Approximate values from a learned model for real and hypothetical materials (not calculations):

MgNi₂La₂ [C2/c] by ML-DFT (r2SCAN) -> plasma energy 2.48 eV
YCuO2 [R-3m], O vacancy by ML-DD-RSH-CAM (remark: further charges may be stable) -> (+1/0) donor level above the valence band 1.98 eV
MnFe₂B₃Sb₃W₆ [P4/m] by ML-r²SCAN+rVV10 -> enthalpy of formation -0.03 eV per atom
GaAsSb (Sb content 62.5%)/In₀.₈₇₅Al₀.₁₂₅As₀.₆₂₅Sb₀.₃₇₅ interface on a (110) InAs substrate by ML-HSE06 + spin-orbit coupling (remark: this method failed a lab check) -> CBO (In₀.₈₇₅Al₀.₁₂₅As₀.₆₂₅Sb₀.₃₇₅ relative to GaAs₀.₃₇₅Sb₀.₆₂₅) -0.05 eV
Sr₂Ge₂Se₅ [P2₁/c], antimony replacing selenium by ML-r²SCAN+rVV10 with HSE06 band edges (remark: further charges may be stable) -> (0/-1) acceptor level above the valence band 1.19 eV
HgAu2Se2 [P21] by ML-r²SCAN+rVV10 -> rigidity modulus 10.1 GPa
Y₆Ge₂PSe₃ [C2/m] by ML-DFT (r2SCAN) -> rigidity modulus 52 GPa
HgRb₂S₂ [I4/mmm], indium replacing mercury, in the growth that favours it most by ML-r²SCAN with HSE06 band edges (remark: further charges may be stable) -> defect formation energy E^f for a mid-gap Fermi level 0.94 eV
SnIr₄Mg₅ [C2/m], (31-1) face by an ML model of the study of adsorption in HSE06+D4 (starting from r²SCAN's structures) -> HSE06-D4 Ead of H -1.23 eV
Ho₃PO₆ [R-3] by ML-r²SCAN+U (remark: 4f levels left out) -> estimated band gap 3.24 eV
film of hexagonal ZnO(0001)B on tetragonal Nd₂O₂Te(102) by ML-r²SCAN+rVV10 (remark: this method failed a lab check) -> work of separation per unit area 1.68 J m-2
Rh₃Ba₂Sb₄ [Fmmm] by ML-DFT (r2SCAN) -> plasma energy 2.35 eV
Ge2Te [Pnma] by ML-DFT (r2SCAN) -> bulk modulus 23.9 GPa
orthorhombic AlGaN₂(010) [wurtzite (10-10)] covered by cubic PdCu₃(100) by ML-r²SCAN+rVV10 with HSE06 band edges (remark: this method failed a lab check) -> n-SBH 2.33 eV
TaNi₃/Si(110) contact, with Pd segregated at the interface by ML-r²SCAN with HSE06 band edges (remark: this method failed a lab check) -> n-SBH 0.61 eV
a-Y₂O₃–Sc₂O₃ (94 mol% Y₂O₃, 6 mol% Sc₂O₃) by ML-r²SCAN+rVV10 (remark: a learned potential made the glass) -> formation energy per atom -3.77 eV per atom
AlAuTe₂ [Ibam], bromine replacing tellurium by ML-hybrid DFT (HSE06) (remark: further charges may be stable) -> (+1/0) donor level above the valence band 1.33 eV
α-Li₂O(111) covered by hexagonal CuS(0001) by ML-r²SCAN+rVV10 with HSE06 band edges (remark: this method failed a lab check) -> n-SBH 4.02 eV
BiSb₃Te₆ [R3m] by ML-hybrid DFT (HSE06) -> estimated band gap 0.45 eV
Hg₃Ba₄PCI₇ [Pbca] by ML-r²SCAN+rVV10 -> me* 0.75 mₑ
YPd₃/α-Ga₂O₃(0001) contact by ML-r²SCAN with HSE06 band edges (remark: this method failed a lab check) -> n-SBH 0.48 eV
cubic BaO(100) covered by tetragonal TiAl(110), coincidence cell 2 by ML-r²SCAN+rVV10 with HSE06 band edges (remark: this method failed a lab check) -> n-SBH 0.07 eV
W(110)/B₂O₃(01−11) interface by ML-r²SCAN+rVV10 with HSE06 band edges -> n-SBH 3.37 eV
Cr₂MnAg₂Se₆ [C2/m], temperature: 300 by ML-DFT (r2SCAN) -> isotope-pure κph at T = 300 K, averaged over directions (BTE, r2SCAN) 2.17 W/mK
ZnAu2F8 [P21/c], interstitial F, in the growth that favours it most by ML-r²SCAN with HSE06 band edges (remark: further charges may be stable) -> defect formation energy E^f for a mid-gap Fermi level 1.63 eV
Bi(01-12)–1L SnS₂ interface by ML-r²SCAN+rVV10 with HSE06 band edges (remark: this method failed a lab check) -> n-SBH 0.22 eV
As₅Te₄ [I4/m], (110) face by an ML model of the study of adsorption in HSE06+D4 (starting from r²SCAN's structures) -> HSE06-D4 Ead of Cl -0.30 eV
GaAsSb (Sb content 87.5%)/InAlAs (In content 56.25%) interface on a (001) In₀.₂₅Ga₀.₇₅Sb substrate by ML-HSE06 + spin-orbit coupling (remark: this method failed a lab check) -> CBO (In₀.₅₆₂₅Al₀.₄₃₇₅As relative to GaAs₀.₁₂₅Sb₀.₈₇₅) -0.13 eV
AlCuTc₂Si₂ [C2] by ML-HSEsol (remark: without LO-TO splitting) -> highest optical phonon frequency at Γ 483 1/cm
AgCuBa₂Ge₂ [Pmma], neutral silver-site vacancy, Ag-rich by ML-r²SCAN+rVV10 -> formation energy 0.79 eV
orthorhombic perovskite YScO₃(100) covered by orthorhombic NiSi(001) by ML-r²SCAN+rVV10 with HSE06 band edges (remark: this method failed a lab check) -> n-SBH 2.18 eV
tetragonal TeO₂(100) covered by orthorhombic ScSi(010), coincidence cell 3 by ML-r²SCAN+rVV10 with HSE06 band edges (remark: this method failed a lab check) -> n-SBH 1.27 eV